A fitted model's guesses for possibly hypothetical materials

[ML-r²SCAN+rVV10] HgSrTe2 (space group R3m): vibrational free energy at 298 K = -81 meV per atom